Predictions of a model fitted to DFT for real and hypothetical materials (not first-principles results):

According to ML-DFT (r2SCAN), a-Al-Se-S-Si (27 at.% Se, 23 at.% S and 21 at.% Si, balance Al) (remark: a learned potential made the glass) has a static dielectric constant ε0 of 8.9.
According to ML-DFT (r2SCAN), a neutral Se vacancy in FeSeS3 (Pnma) (Se-rich) has a formation energy E_f of 0.94 eV.
At the ML-DFT (r2SCAN) level, NaLiCdGeO4 (Pc, #7) shows a static k value of 6.9.
According to ML-DFT (r2SCAN), Hf2Si on Cd2SeTe(110) has an energy per unit interface area of 0.65 J m-2.